Machine-learning estimates for real and hypothetical materials (not calculations):

[ML-r²SCAN+U] monoclinic Al₂La₄Ag₂Fe₂O₁₃ (No. 15): electron effective mass = 16 m_0
[ML-r²SCAN+rVV10] rhombohedral CsScTe₂ (No. 166): electron effective mass = 0.6 m_0